Properties predicted by machine learning for known or invented materials

When Co4CuPt4 in C2/m is calculated with ML-DFT (r2SCAN), the modulus of rigidity is 82 GPa.
We ran ML-DFT (r2SCAN) on Gd4In4O10NF in Pm and found that its modulus of rigidity is 61 GPa.
When ZnSiO3 in R32 is calculated with ML-DFT (r2SCAN), the modulus of rigidity is 93 GPa.
We ran ML-DFT (r2SCAN) on GaZr4Ru5 in P4/mmm and found that its modulus of rigidity is 92 GPa.
When BaLa2Zn in P4/mmm is calculated with ML-DFT (r2SCAN), the modulus of rigidity is 13.5 GPa.
We ran ML-DFT (r2SCAN) on La12Al6Hg3Ge in Im-3 and found that its modulus of rigidity is 23.3 GPa.
When NaReSiO6 in P21 is calculated with ML-DFT (r2SCAN), the modulus of rigidity is 21.2 GPa.
We ran ML-DFT (r2SCAN) on Sc3ZrN4 in P2/c and found that its modulus of rigidity is 175 GPa.